Estimates from a network trained on simulations for possibly hypothetical materials (not simulated directly):

amorphous Ta58Si29Y13 oxynitride with 28% N; an ML model of a learned potential; mass density 6.07 g/cm3